Surrogate-model predictions (not calculations):

Within ML-r²SCAN, Hf2CRh (Fm-3m) is found to have an incompressibility of 206 GPa. Within ML-r²SCAN, Sc4GaSb (C2/c) is found to have a predicted band gap of 0.0 eV. Within ML-r²SCAN, Ba3PdAu3 (Imm2) is found to have a predicted band gap of 0.0 eV. Rh2Cu2Zn3 (P3m1) was studied in ML-r²SCAN, where its predicted band gap equals 0.0 eV.